Machine-learning estimates for possibly hypothetical materials:

| crystal | symmetry | case | theory | remark | result |
|---|---|---|---|---|---|
| LaPb3(110) on top of Sc2O3(110) | - | - | ML-r2SCAN+rVV10 with HSE06 band edges | this method failed a lab check | Ec − EF at the interface 1.33 eV |
| AlRhF6 | R-3, #148 | - | ML-r2SCAN meta-GGA | - | hole eff. mass 10.1 mₑ |
| copper metaphosphate | Pmna, #53 | O vacancy defect (Vac_O), under the most favorable growth conditions for the defect | ML-r2SCAN with HSE06 band edges | further charges may be stable | formation energy for EF in the middle of the band gap 1.34 eV |
| P63/mmc La(0001) on P-3m1 BaMg2P2(0001) | - | - | ML-r2SCAN+rVV10 with HSE06 band edges | this method failed a lab check | Ec − EF at the interface 0.13 eV |
| TbZr2Ti2NbAl3 | P1 | - | ML-r2SCAN meta-GGA | - | plasma energy 1.89 eV |
| LiBa3FeO6 | R-3c, #167 | - | ML-HSE06 hybrid DFT | - | estimated bandgap 2.69 eV |
| Ca3Ni3Ge2 | Pnma, #62 | Ni/Ge site exchange, charge: 0 | ML-r2SCAN meta-GGA | - | E_f (close antisite pair) 1.16 eV |
| In(001)/MoSe2 monolayer junction | - | - | ML-r2SCAN+rVV10 with HSE06 band edges | this method failed a lab check | Ec − EF at the interface 0.53 eV |
| Sc2Ti12W4B4N17(0001) surface | R-3m, #166 | - | ML-r2SCAN meta-GGA | - | surface energy γ 1.52 J m⁻² |
| In0.1875Al0.0625Ga0.75As/GaAs0.875Sb0.125, pseudomorphic on GaP(001) | - | - | ML-HSE06 + spin-orbit coupling | this method failed a lab check | conduction band offset Ec(second layer) − Ec(first layer) 0.08 eV |
| potassium hydrogen oxalate | P2_1/c, #14 | - | ML-r2SCAN+rVV10 | - | estimated bandgap 3.44 eV |
| KNi2Se3 | R-3m | interstitial Cu | an ML model of the study of a defect (r2SCAN, against HSE06's band edges) | further charges may be stable | E_form (mid-gap Fermi level, growth conditions favoring the defect) 0.77 eV |
| AsOBr | C2, #5 | interstitial O (O_i) | ML-r2SCAN+rVV10 with HSE06 band edges | further charges may be stable | (−/0) level relative to the valence band maximum 1.66 eV |
| CuZr2N3 | Pnma | neutral N vacancy, N-rich | ML-r2SCAN meta-GGA | - | ΔEf 2.23 eV |
| FeIr7 | Fm-3m | Ir and Fe on each other's sites, charge: 0 | ML-r2SCAN meta-GGA | - | E_f (close antisite pair) 0.18 eV |
| lead thiosilicate | Fddd, #70 | - | ML-r2SCAN meta-GGA | without LO-TO splitting | maximum zone-center phonon frequency (no LO-TO splitting) 524 cm-1 |
| YScS2Se2 | Fmm2, #42 | temperature: 300 | ML-r2SCAN meta-GGA | - | directionally averaged lattice thermal conductivity κl at 300 K for a monoisotopic composition (Peierls–Boltzmann equation, r2SCAN) 1.89 W m⁻¹ K⁻¹ |
| NaSb(PO4)2 | C2/m, #12 | - | ML-HSE06 hybrid DFT | - | estimated bandgap 4.64 eV |
| amorphous Nb2Si2O9/Ge7Sn insulator-semiconductor interface | - | - | ML-r2SCAN with hybrid band edges | a learned potential made the glass; this method failed a lab check | conduction-band offset ΔEc (barrier for electrons) 1.98 eV |
| film of ZnGeAs2(101) on SnO(001) | - | - | ML-r2SCAN+rVV10 with HSE06 band edges | - | valence band offset Ev(film) − Ev(substrate) -0.12 eV |
| Zn0.625Mg0.375S0.5625Se0.4375/Al0.1875Ga0.8125As, pseudomorphic on AlP(110) | - | - | ML-HSE06 + spin-orbit coupling | this method failed a lab check | conduction band offset Ec(second layer) − Ec(first layer) -0.05 eV |
| KBi2Br7(201) surface | P4_2/mnm, #136 | from the bulk band edges | ML-r2SCAN+rVV10 | - | valence band maximum below the vacuum level 6.83 eV |
| LiGe2O3N | Pc | - | ML-r2SCAN meta-GGA | - | bulk modulus K 78 GPa |
| Ac3VO7 | P6_3, #173 | O vacancy defect (Va_O), under the most favorable growth conditions for the defect | ML-r2SCAN with HSE06 band edges | further charges may be stable | formation energy for EF in the middle of the band gap -1.07 eV |